formula	functional	remark	mass per unit volume [g/cc]
amorphous Ge30Se51S19	ML-r2SCAN+rVV10	a learned potential made the glass	3.7
a-Ti0.69Te0.16Nb0.15O2.08	ML-r2SCAN+rVV10	a learned potential made the glass	4.3
a-Ti0.39Te0.37S0.24	ML-r2SCAN+rVV10	a learned potential made the glass	4.7
amorphous Fe48Si21Zr26B5	ML-r²SCAN	a learned potential made the glass	6.5
a-Ge0.92Si0.06La0.02O1.99	ML-r2SCAN+rVV10	a learned potential made the glass	3.6
a-Ti0.5S0.29Te0.21	ML-r2SCAN+rVV10	a learned potential made the glass	4.7
amorphous B70Y30 oxide	ML-r2SCAN+rVV10	a learned potential made the glass	3.3
amorphous aluminum magnesium oxynitride (Al0.9Mg0.1O1.185N0.177)	ML-r2SCAN+rVV10	a learned potential made the glass	3.1
a-Ge0.49Al0.3Sb0.21	ML-r2SCAN+rVV10	a learned potential made the glass	5.0
a-Si0.38B0.37P0.25O1.94	ML-r2SCAN+rVV10	a learned potential made the glass	2.2
a-Si0.55Sr0.31Ti0.14O1.69	ML-r2SCAN+rVV10	a learned potential made the glass	3.3
amorphous Si75Al25 oxynitride with 21% N	ML-r2SCAN+rVV10	a learned potential made the glass	2.6